{"formula": "Cs2NaMgTe2", "sg": "Pccm", "xc": "ML-HSE06+D3", "formation energy [eV/atom]": -1.03}
{"formula": "ErBiCl₆", "sg": "Immm, #71", "xc": "ML-r2SCAN+rVV10", "formation energy [eV/atom]": -1.91}